ML estimates for real and hypothetical materials

compound	space group	case	theory	remark	result
amorphous Sb21Ag44Te27S8	-	-	ML-r²SCAN with HSE06's shift	a learned potential made the glass; this method failed a lab check	predicted E_Tauc 0.74 eV
BaAgLaTe₃	Cmcm	-	ML-r²SCAN+rVV10	without LO-TO splitting	highest-frequency Γ mode without LO–TO splitting 143 cm-1
ordered Ga₀.₅In₂.₅Ti₂	P4/mmm	-	ML-r2SCAN	-	predicted E_gap 0.00 eV
Na2ScSbTe4	P2/m	-	ML-r²SCAN+rVV10	-	valence-band hole effective mass 0.50 m0
CuAsO4	C2/m	interstitial H	ML-r²SCAN+rVV10 with HSE06 band edges	further charges may be stable	(1+/0) CTL above the VBM 1.45 eV
a-Hf₀.₅₆Ta₀.₁₉Zr₀.₁₉Si₀.₀₆O₂.₁	-	-	ML-r²SCAN+rVV10	a learned potential made the glass	Young modulus 131 GPa
Na₂LiTi₆N₉	C222₁	(201) facet, from the bulk band edges	ML-r2SCAN	-	ionisation energy 4.24 eV
MgMn₃Cu₄O₁₆	Cm	-	ML-r²SCAN+U	-	bulk modulus B 96 GPa
Rh₆InAs₄	P6̄m2	-	ML-r2SCAN	-	intraband plasma frequency 2.84 eV
a-Zr₀.₇₅Si₀.₂₅Ox	-	-	ML-r²SCAN+rVV10	a learned potential made the glass	density 4.70 g/cc
Mg₃Zr₄N₇	R3	(101̄0) facet	ML-r2SCAN	-	vacuum work function 2.78 eV
amorphous hafnium germanium oxynitride (Hf₀.₅₅Ge₀.₄₅O₀.₉₇₉N₀.₆₈)	-	-	ML-r²SCAN+rVV10	a learned potential made the glass	formation energy per atom -2.11 eV atom⁻¹
amorphous silicon lanthanum scandium oxynitride (Si₀.₆₂La₀.₂₂Sc₀.₁₆O₁.₅₇₆N₀.₁₅₆)	-	-	ML-r2SCAN	a learned potential made the glass	formation energy per atom -3.05 eV atom⁻¹
Hf₂PdZn₁₆	R3m	(112̄0) facet	ML-r²SCAN+D4	-	vacuum work function 4.39 eV
In₃Ga₄Bi₃P₆S₂₄	Pmma	-	ML-r²SCAN+rVV10	-	predicted E_gap 1.56 eV
a-S₀.₅₃Ge₀.₁₉Nb₀.₁₈Se₀.₁	-	-	ML-r²SCAN with HSE06's shift	a learned potential made the glass; this method failed a lab check	predicted E_Tauc 1.76 eV